Surrogate-model predictions

compound; functional; remark; work of separation [J/m²]
P6222 NbGe2(0001) on Pm-3m SrTl(111); ML-r2SCAN+rVV10; -; 1.77
PbTiO3(110) [Pm-3m] on TiS3(001) [P2_1/m]; ML-r2SCAN+rVV10; -; 0.34
SrHg(100) [Pm-3m] on ThRh3(100) [Pm-3m]; ML-r2SCAN+rVV10; -; 3.37
Fe3Si(110) [Fm-3m] on Ba3As2O8(0001) [R-3m]; ML-r2SCAN+rVV10; this method failed a lab check: work of separation; 0.31
HfW2(111) [Fd-3m] on YMg(100) [Pm-3m]; ML-r2SCAN+rVV10; -; 3.36
BeSiN2(010) [Pna2_1] on AlF3(11-20) [R-3c]; ML-r2SCAN+rVV10; -; 1.5
Cr(110) in contact with 4H-type SiC(10−10); ML-r2SCAN+rVV10; this method failed its lab check; 3.45
Cu3NbSe4(110) [P-43m] on ZnGa2O4(110) [Fd-3m]; ML-r2SCAN+rVV10; -; 1.15
LaTaO4(100) [P2_1/c] on Si3N4(10-10) [P6_3/m]; ML-r2SCAN+rVV10; -; 2.47
ThGe(100) [Fm-3m] on Ta2C(0001) [P-3m1]; ML-r2SCAN+rVV10; -; 3.25
K(110) [Im-3m] on ScAlO3(001) [Pnma]; ML-r2SCAN+rVV10; this method failed a lab check: work of separation; 0.74
K(110) [Im-3m] on CuAlS2(110) [I-42d]; ML-r2SCAN+rVV10; this method failed a lab check: work of separation; 0.88
Fm-3m Pd(111) on Fm-3m LaH2(110); ML-r2SCAN+rVV10; -; 3.06
Ti2AlC(0001) [P6_3/mmc] on CaWO4(101) [I4_1/a]; ML-r2SCAN+rVV10; this method failed a lab check: work of separation; 1.77
LaAlO3(01-12) [R-3c] on CdO(100) [Fm-3m]; ML-r2SCAN+rVV10; -; 0.93
LaTe(100) [Fm-3m] on Sc2C(01-11) [P-3m1]; ML-r2SCAN+rVV10; -; 1.09
Pd3S(110) [Cmcm] on LuIr2(111) [Fd-3m]; ML-r2SCAN+rVV10; -; 3.81
Fm-3m Pt(111) on P42/mnm TaO2(110); ML-r2SCAN+rVV10; -; 2.32
PrOCl(001) [P4/nmm] on LuNiSb(100) [F-43m]; ML-r2SCAN+rVV10; -; 0.54
TaO2(100) [P4_2/mnm] on Ta3N5(001) [Cmcm]; ML-r2SCAN+rVV10; this method failed a lab check: work of separation; 1.49
Pt2Ge3(100) [Pnma] on ZrSiO4(100) [I4_1/amd]; ML-r2SCAN+rVV10; this method failed a lab check: work of separation; 0.97
CuAu3(110) [Pm-3m] on Sm(0001) [P6_3/mmc]; ML-r2SCAN+rVV10; -; 3.34
Rh(100) [Fm-3m] on NaBr(110) [Fm-3m]; ML-r2SCAN+rVV10; this method failed a lab check: work of separation; 0.77
TiSe(10-10) [P6_3/mmc] on HfO2(110) [Pca2_1]; ML-r2SCAN+rVV10; this method failed a lab check: work of separation; 0.88
Nb3B2(100) [P4/mbm] on Tm(10-10) [P6_3/mmc]; ML-r2SCAN+rVV10; -; 3.57
Pd(001) on Si3N4(10−10) (β-silicon nitride structure); ML-r2SCAN+rVV10; this method failed its lab check; 2.58
P6/mmm LaGa2(10-12) on Fd-3m TiW(110) [bcc (110)]; ML-r2SCAN+rVV10; -; 2.79
Fe2B(101) [I4/mcm] on SrTl(110) [Pm-3m]; ML-r2SCAN+rVV10; -; 1.93
TiAl(101) [P4/mmm] on ZnSiO3(110) [C2/c]; ML-r2SCAN+rVV10; this method failed a lab check: work of separation; 1.86
YSi2(11-20) [P6/mmm] on Gd3BiO3(20-1) [C2/m]; ML-r2SCAN+rVV10; this method failed a lab check: work of separation; 1.34
Ta2AlC(0001) [P6_3/mmc] on CaH2(001) [Pnma]; ML-r2SCAN+rVV10; this method failed a lab check: work of separation; 1.76
Au(111) [Fm-3m] on Cu2CdSnTe4(101) [I-42m]; ML-r2SCAN+rVV10; this method failed a lab check: work of separation; 1.17